These calculated values have been blurred a little, so none is exact

approximate HSE06 run on alpha-alumina, Ca_Al–Ti_Al pair finished: transition level below conduction band (+2/+1) = 7.44 eV